A fitted model's guesses for materials that may not exist (not simulated directly):

single-layer PdSe<sub>2</sub> supported on Co (0001) by ML-r²SCAN+rVV10 with HSE06 band edges (remark: this method failed a lab check) -> n-type barrier height 1.05 eV
single-layer MoSSe (Se side down) supported on ZrSiTe by ML-r²SCAN+rVV10 with HSE06 band edges (remark: this method failed a lab check) -> n-type barrier height 1.32 eV